Surrogate-model predictions

| compound | symmetry | system | functional | migration barrier [eV] |
|---|---|---|---|---|
| Sc2O3 | Ia-3 | Te migration by the vacancy mechanism, bixbyite, on O's site, paired with a vacancy of O, charge 0 | ML-estimated HSE | 3.41 |
| zirconia (ZrO2) | P4_2/nmc, tetragonal | Si hopping between interstitial positions, tetragonal, charge state -2 | surrogate r²SCAN | 1.33 |
| tin dioxide (SnO2) | P4_2/mnm, tetragonal | Pd hopping between interstitial positions, rutile, charge state 0 | estimated r²SCAN | 0.37 |
| zirconium nitride (ZrN) | Fm-3m, cubic | N-vacancy-assisted migration of N-site Ga, rock-salt | ML-r²SCAN | 3.83 |
| CdTe | F-43m | F migration by the interstitial mechanism, zinc-blende, charge +1 | ML-predicted r²SCAN | 0.75 |
| HZO (HfZrO4) | Pc, monoclinic | Cu hopping between interstitial positions, ordered ferroelectric, charge state +1 | ML-predicted HSE | 1.06 |
| gallium phosphide (GaP) | F-43m, cubic | Mo hopping between interstitial positions, zinc-blende, charge state +4 | ML-predicted r²SCAN | 1.82 |
| carbon (C) | Fd-3m, cubic | Mg hopping between interstitial positions, diamond-cubic, charge state 0 | ML-predicted r²SCAN | 1.99 |
| YAG (Y3Al5O12) | Ia-3d, cubic | O-vacancy-assisted migration of O-site Cl, garnet, charge state +3 | estimated HSE | 1.9 |
| gallium nitride (GaN) | P6_3mc, hexagonal | F hopping between interstitial positions, wurtzite, charge state +1 | ML-r²SCAN | 1.63 |
| titanium dioxide (TiO2) | P4_2/mnm, tetragonal | P hopping between interstitial positions, rutile, charge state -1 | estimated HSE | 1.31 |
| zinc telluride (ZnTe) | F-43m, cubic | He hopping between interstitial positions, zinc-blende, charge state 0 | ML-predicted r²SCAN | 0.68 |
| ZrSiO4 | I41/amd | Ta migration by the interstitial mechanism, zircon-type, charge +2 | estimated r²SCAN | 1.33 |
| hafnium oxide (HfO2) | P2_1/c, monoclinic | In hopping between interstitial positions, monoclinic, charge state +1 | ML-estimated r²SCAN | 2.18 |
| silicon carbide (SiC) | P6_3mc, hexagonal | Ti hopping between interstitial positions, 4H, charge state +4 | ML-r²SCAN | 2.33 |
| aluminum arsenide (AlAs) | F-43m, cubic | Ge hopping between interstitial positions, zinc-blende, charge state 0 | ML-estimated r²SCAN | 0.78 |
| SiO2 | P3221 | Cu migration by the interstitial mechanism, α-quartz, charge +2 | estimated r²SCAN | 0.14 |
| Al2O3 | R-3c | Ni migration by the interstitial mechanism, corundum, charge +3 | estimated HSE | 3.29 |
| calcium fluoride (CaF2) | Fm-3m, cubic | K hopping between interstitial positions, fluorite-type, charge state +1 | ML-estimated r²SCAN | 1.84 |
| yttrium oxyfluoride (YOF) | R-3m, rhombohedral | P hopping between interstitial positions, rhombohedral, charge state +1 | surrogate HSE | 1.23 |
| gallium antimonide (GaSb) | F-43m, cubic | Ga-vacancy-assisted migration of Ga-site Sc, zinc-blende, charge state -1 | surrogate r²SCAN | 1.75 |
| La2O3 | P-3m1 | Pd migration by the interstitial mechanism, hexagonal, charge +2 | ML-r²SCAN | 1.43 |
| gallium oxide (Ga2O3) | C2/m, monoclinic | W hopping between interstitial positions, β-phase, charge state +1 | ML-estimated r²SCAN | 0.81 |
| zinc sulfide (ZnS) | F-43m, cubic | I hopping between interstitial positions, zinc-blende, charge state +1 | ML-estimated r²SCAN | 0.64 |